Machine-learning estimates, not calculations

HfO2 [Pca21], P on O's site next to Ta on Hf's site by surrogate HSE06 (remark: shallow levels aren't counted) -> (+8/+6) level measured from the valence band maximum 1.09 eV
Si-I, Pd at a site normally held by Si immediately neighbouring one Cl atom in an interstitial position by ML-predicted HSE06 (remark: shallow levels aren't counted) -> transition level above valence band (0/-1) 0.98 eV
4H-SiC [P63mc], P on Si's site next to a vacancy of C by ML-HSE06 (remark: shallow levels aren't counted) -> location of ε(+3/+2) above the valence band edge 0.67 eV